Estimated by a model fitted to DFT

alpha-quartz SiO2 in P3221, first-neighbour pair formed by an extra Be atom between lattice sites and an interstitial O atom by surrogate HSE06 (remark: shallow levels aren't counted) → +1/0 level below the conduction band minimum 4.19 eV